Formula, Method, Remark, Young's modulus [GPa]
melt-quenched amorphous Y33Ge41Se26, ML-r2SCAN+rVV10, a learned potential made the glass, 61